Machine-learning estimates, not calculations

Formula & Method & Remark & Result \\
\hline
SrTiO$_3$(110) (Pm-3m) covered by In$_6$S$_7$(101) (P2$_1$/m) & surrogate r²SCAN+rVV10 & - & interface separation energy 0.61 J/m2 \\
CaMg$_2$Sb$_2$(10-11) (P-3m1) covered by Al$_2$O$_3$(0001) (R-3c) & surrogate r²SCAN+rVV10 & - & interface separation energy 1.49 J/m2 \\
PrHg(110) (Pm-3m) covered by NbC(100) (Fm-3m) & surrogate r²SCAN+rVV10 & - & interface separation energy 1.94 J/m2 \\
K$_3$Sb(0001) (P6$_3$/mmc) covered by W$_2$C(101) (Pbcn) & surrogate r²SCAN+rVV10 & this method failed a lab check: work of separation & interface separation energy 1.21 J/m2 \\
LaOS(201) (Cmce) covered by Ag(100) (Fm-3m) & surrogate r²SCAN+rVV10 & this method failed a lab check: work of separation & interface separation energy 0.79 J/m2 \\
Cu$_2$O(110) (Pn-3m) covered by Ir$_3$Ge$_7$(110) (Im-3m) & surrogate r²SCAN+rVV10 & this method failed a lab check: work of separation & interface separation energy 2.22 J/m2 \\
PbCl$_2$(100) (Pnma) covered by BP(100) (F-43m) & surrogate r²SCAN+rVV10 & - & interface separation energy 1.02 J/m2 \\
Mo(110)/Si-ended La$_2$SiO$_5$(010) & surrogate r²SCAN+rVV10 & this method failed a lab check: a work of adhesion's change between two substrates & work of interfacial separation per unit area 1.35 J/m2 \\
P6/mmm ZrB2(0001) on Pm-3m ScPt3(111) & surrogate r²SCAN+rVV10 & - & interface separation energy 5.01 J/m2 \\
CuGaO$_2$(01-12) (R-3m) covered by SnF$_3$(100) (Fm-3m) & surrogate r²SCAN+rVV10 & - & interface separation energy 0.68 J/m2 \\
Ce(111)/tetragonal zirconia-structured HfO$_2$(101) & surrogate r²SCAN+rVV10 & this method failed a lab check: a work of adhesion's change between two substrates & work of interfacial separation per unit area 1.73 J/m2 \\
Pd$_3$Te$_2$(010) (Cmcm) covered by Ti$_2$N(110) (P4$_2$/mnm) & surrogate r²SCAN+rVV10 & - & interface separation energy 3.6 J/m2 \\
Os(0001) on WSi2(001) (molybdenum disilicide structure) & surrogate r²SCAN+rVV10 & this method has passed no lab check, and failed one on pairs that react & work of interfacial separation per unit area 4.66 J/m2 \\
AlP(111)A (F-43m) covered by Ti$_2$O(0001) (P-3m1) & surrogate r²SCAN+rVV10 & this method failed a lab check: work of separation & interface separation energy 3.19 J/m2 \\
Mo$_2$B(101) (I4/mcm) covered by WC(11-20) (P-6m2) & surrogate r²SCAN+rVV10 & - & interface separation energy 5.25 J/m2 \\
ZnSb$_2$O$_6$(100) (P4$_2$/mnm) covered by MgAg(100) (Pm-3m) & surrogate r²SCAN+rVV10 & this method failed a lab check: work of separation & interface separation energy 3.14 J/m2 \\
Cmcm HfSi2(021) on Fm-3m NiO(100) & surrogate r²SCAN+rVV10 & this method failed a lab check: work of separation & interface separation energy 1.14 J/m2 \\
CaH$_2$(001) (Pnma) covered by Ti$_2$AlC(0001) (P6$_3$/mmc) & surrogate r²SCAN+rVV10 & this method failed a lab check: work of separation & interface separation energy 1.77 J/m2 \\
Ar(110) (Fm-3m) covered by Ba$_3$SiO$_5$(112) (I4/mcm) & surrogate r²SCAN+rVV10 & - & interface separation energy 0.16 J/m2 \\
Fe(110)/Sc-ended ScB$_2$(0001) & surrogate r²SCAN+rVV10 & this method has passed no lab check, and failed one on pairs that react & work of interfacial separation per unit area 3.88 J/m2 \\
HfTe$_3$(001) (P2$_1$/m) covered by AuSn(10-10) (P6$_3$/mmc) & surrogate r²SCAN+rVV10 & - & interface separation energy 0.59 J/m2 \\
Pm-3m SrZrO3(110) on Pnma SrHfO3(001) & surrogate r²SCAN+rVV10 & - & interface separation energy 3.24 J/m2 \\
LiAlSi(100) (F-43m) covered by MgS(100) (Fm-3m) & surrogate r²SCAN+rVV10 & - & interface separation energy 0.66 J/m2 \\
CsCl(100) (Pm-3m) covered by W$_2$B(211) (I4/mcm) & surrogate r²SCAN+rVV10 & this method failed a lab check: work of separation & interface separation energy 0.68 J/m2 \\
YPtSb(110) (F-43m) covered by OsAl$_2$(001) (I4/mmm) & surrogate r²SCAN+rVV10 & - & interface separation energy 2.35 J/m2 \\
Ho(10-10) (P6$_3$/mmc) covered by HoMg(100) (Pm-3m) & surrogate r²SCAN+rVV10 & - & interface separation energy 1.95 J/m2 \\
P63/mmc Ti(10-10) on Pm-3m MgPd(100) & surrogate r²SCAN+rVV10 & - & interface separation energy 4.01 J/m2 \\
BaMoO$_3$(111) (Pm-3m) covered by Sb(0001) (R-3m) & surrogate r²SCAN+rVV10 & - & interface separation energy 1.38 J/m2 \\
P63/mcm Zr5Ge3(10-10) on I4/m Zr5Te4(100) & surrogate r²SCAN+rVV10 & - & interface separation energy 1.7 J/m2 \\
RuTe$_2$(100) (Pa-3) covered by Fe(100) (Im-3m) & surrogate r²SCAN+rVV10 & this method failed a lab check: work of separation & interface separation energy 1.98 J/m2 \\
CsAu(110) (Pm-3m) covered by W$_2$C(101) (Pbcn) & surrogate r²SCAN+rVV10 & this method failed a lab check: work of separation & interface separation energy 1.55 J/m2 \\
Pm-3m CoAl(100) on Pm-3m Ti3AlC(110) & surrogate r²SCAN+rVV10 & - & interface separation energy 6.2 J/m2 \\